According to ML-r²SCAN, aluminum containing dissolved lanthanum at 750 kelvin has a GB segregation free energy of -1.79 eV.

At the ML-r2SCAN+rVV10 level, Cu₂GeS₃(010) grown on HgF₂(110) (remark: this method failed a lab check) shows a work of interfacial separation of 1.55 J/m2.

At the ML-r2SCAN+rVV10 level, Cd₂ZnMgSe₄ (I-42d) shows a direction-averaged phonon thermal conductivity of the isotopically pure crystal at 300 K from the Boltzmann transport equation with r2SCAN of 5.3 W/m-K.

According to ML-HSE06, Cr2Hg3Se3S (Pmn21) has a predicted band gap of 0.00 eV.

According to ML-r2SCAN+U and HSE06, LiLa₃S₂O₁₄H₆ (P-1) has an ion-clamped dielectric constant of 2.86.

At the ML-r²SCAN level, the (310) surface plane of Tl₂Ta₂O₉P₂ (I4/m) shows an ionization potential of 5.86 eV.

According to ML-r²SCAN, copper containing dissolved calcium at 500 kelvin has a GB segregation free energy of -1.39 eV.

According to ML-r2SCAN+rVV10, Rh(001) in contact with Hf-terminated HfB₂(0001) (aluminium diboride type) (remark: this method failed a lab check) has a work of separation (WoS) of 6.29 J/m2.